Rough figures, taken from calculations and perturbed at random.

Applied to the magnesium–hydrogen complex (Mg_Zr–H_i) in monoclinic zirconia, approximate HSE06 gives the E_bind for neutral pair from neutral constituents (energy cost of separating the pair) as 3.89 eV.
At the approximate HSE06 level, the E_bind for neutral pair from neutral constituents (energy cost of separating the pair) for the fluorine–indium complex (F_O–In_Sn) in alpha-tin monoxide (P4/nmm) is about 0.54 eV.
The approximate HSE06 E_bind for neutral pair from neutral constituents (energy cost of separating the pair) for Cl on S's site next to a vacancy of Zn in zinc-blende ZnS (F-43m) is about 3.40 eV.
For a system consisting of the germanium–yttrium complex (Ge_Zr–Y_Zr) in monoclinic zirconia, the approximate HSE06 trap level Et − Ev (0/-1) is 1.12 eV.
Note on As2Te3(001) [C2/m] grown on Bi2Se3(0001) [R-3m]: valence band step from Bi2Se3 to As2Te3 with approximate r2SCAN+rVV10 with HSE06 band edges is 1.0 eV.
[approximate HSE06] The E_bind for Fermi level in the middle of the gap (energy cost of separating the pair) for the copper–nitrogen complex (Cu_Ga–N_As) in gallium arsenide (GaAs) is about 0.26 eV.
